Machine-learning estimates, not calculations

[estimated HSE06] hexagonal boron nitride, pair made of Al on the B site and O on the N site (remark: shallow levels aren't counted): ε(+1/0) − Ev = 3.58 eV
[ML-HSE06] 2H-molybdenum disulfide (P63/mmc), pair made of In on the Mo site and vanadium at an interstitial site: association energy (Fermi energy at the conduction band edge, energy released on pairing) = 1.1 eV
[ML-HSE06] HZO (HfZrO4) (Pc), pair made of Ga on the Zr site and Ti on the Hf site, long-range-ordered alloy: association energy (neutral pair from neutral constituents, energy released on pairing) = 0.22 eV
[ML-predicted HSE06] ZB gallium arsenide, pair made of Al on the Ga site and Si on the Ga site: association energy (neutral pair from neutral constituents, energy released on pairing) = -0.02 eV
[ML-predicted HSE06] monoclinic hafnium oxide, pair made of Ti on the Hf site and Ni at an interstitial site: association energy (Fermi energy at mid-gap, energy released on pairing) = 0.41 eV
[ML-HSE06] bixbyite In2O3 (Ia-3), Be on In's site next to interstitial Co: association energy ((Be_{In}–Co_{i})[0] from Be_{In}[-1] + Co_{i}[+1], energy released on pairing) = 1.19 eV
[ML-HSE06] 4H-SiC (P63mc), Si on C's site next to Zn on C's site: association energy ((Si_{C}–Zn_{C})[-2] from Si_{C}[0] + Zn_{C}[-2], energy released on pairing) = -0.13 eV
[ML-estimated HSE06] β-Ga2O3 (C2/m), I on O's site next to interstitial O (remark: shallow levels aren't counted): ε(+2/+1) − Ev = 1.03 eV
[ML-estimated HSE06] hexagonal gallium nitride, pair made of P on the N site and Cu at an interstitial site: association energy ((P_{N}–Cu_{i})[-1] from P_{N}[0] + Cu_{i}[-1], energy released on pairing) = 0.49 eV
[ML-predicted HSE06] monoclinic zirconia (P21/c), pair made of Al on the Zr site and In on the Zr site: association energy (Fermi energy at mid-gap, energy released on pairing) = 0.02 eV
[ML-predicted HSE06] theta-alumina, pair made of As on the O site and Be on the Al site: association energy ((As_{O}–Be_{Al})[-1] from As_{O}[0] + Be_{Al}[-1], energy released on pairing) = 0.63 eV
[surrogate HSE06] InGaZnO4 (P2/m), Cd on Zn's site next to Zn on Ga's site, an ordered alloy: association energy (Fermi energy at the valence band edge, energy released on pairing) = 0.07 eV
[ML-estimated HSE06] antiferrodistortive strontium titanate, pair made of C on the O site and a vacancy on the Ti sublattice: association energy (neutral pair from neutral constituents, energy released on pairing) = 8.25 eV
[ML-predicted HSE06] magnesium oxide (MgO) (Fm-3m), pair made of B on the Mg site and Co at an interstitial site (remark: shallow levels aren't counted): Ec − ε(+4/+3) = 5.62 eV
[estimated r2SCAN] Si3N4 (P63/m), C migration by the interstitial mechanism, β-phase, charge +2: migration barrier = 1.08 eV
[ML-predicted HSE06] wurtzite zinc oxide (P63mc), pair made of C on the O site and Sn on the Zn site: association energy (neutral pair from neutral constituents, energy released on pairing) = 2.46 eV
[ML-predicted HSE06] zinc-blende ZnS (F-43m), Ca on Zn's site next to Te on S's site: association energy (Fermi energy at the valence band edge, energy released on pairing) = 0.28 eV
[ML-predicted HSE06] wurtzite AlN (P63mc), Mo on Al's site next to S on N's site: association energy (neutral pair from neutral constituents, energy released on pairing) = 1.99 eV
[surrogate HSE06] diamond-cubic germanium, pair made of a substitutional C atom and a substitutional Te atom: association energy ((C_{Ge}–Te_{Ge})[+2] from C_{Ge}[0] + Te_{Ge}[+2], energy released on pairing) = -0.21 eV
[estimated HSE06] 2H-tungsten diselenide, pair made of La on the W site and Mg on the W site (remark: shallow levels aren't counted): ε(-1/-2) − Ev = 0.92 eV
[ML-estimated r2SCAN] ZrSiO4 (I41/amd), Pd migration by the interstitial mechanism, zircon-type, charge +3: migration barrier = 0.8 eV
[ML-estimated HSE06] alpha-quartz SiO2 (P3221), Hf on Si's site next to Re on Si's site: association energy (Fermi energy at the valence band edge, energy released on pairing) = 0.09 eV
[surrogate HSE06] alpha-quartz GeO2 (P3121), Ca on Ge's site next to Ca on Ge's site (remark: shallow levels aren't counted): acceptor ionization energy (0/-1) = 2.99 eV
[ML-predicted HSE06] diamond cubic silicon, pair made of Fe at an interstitial site and O at an interstitial site (remark: shallow levels aren't counted): donor ionization energy (+1/0) = 0.39 eV
[ML-predicted HSE06] rhombohedral lanthanum aluminate, pair made of Fe on the Al site and Nb on the La site (remark: shallow levels aren't counted): acceptor ionization energy (0/-1) = 4.14 eV
[ML-estimated HSE06] cubic yttrium oxide (Ia-3), pair made of Ga on the O site and H at an interstitial site (remark: shallow levels aren't counted): ε(0/-2) − Ev = 4.14 eV
[surrogate HSE06] zinc-blende gallium phosphide, diffusion of interstitial Ru, q = +4: migration barrier = 1.88 eV
[surrogate HSE06] carbon (C) (Fd-3m), pair made of a substitutional Ge atom and Fe at an interstitial site (remark: shallow levels aren't counted): acceptor ionization energy (0/-1) = 4.38 eV
[surrogate r2SCAN] cuprite cuprous oxide, diffusion of interstitial As, q = +1: migration barrier = 0.71 eV